Approximate values from a learned model for materials that may not exist (not calculations)

## Cu3Ti4O10(ONa)2 (C2/c)
ML-r2SCAN+U+rVV10 results
volume per atom: 10.5 Å³/atom

## tetragonal YHfPd2 (P4/mmm, No. 123)
ML-r²SCAN results
volume per atom: 19.8 Å³/atom